Machine-learning estimates, not calculations

Calculations on P4132 Nb3Al2C(110) on P213 PdGa(110) with ML-predicted r²SCAN+rVV10 yield a work of interfacial separation of 3.5 J/m2.